Machine-learning estimates, not calculations

Tc (10-10)/HfPdSn (100) stack by surrogate r2SCAN+rVV10 (remark: this method failed a lab check: work of separation) → separation work 3.16 J m-2
Hf3AlN (001)/CsICl2 (12-32) stack by surrogate r2SCAN+rVV10 (remark: this method failed a lab check: work of separation) → separation work 2.69 J m-2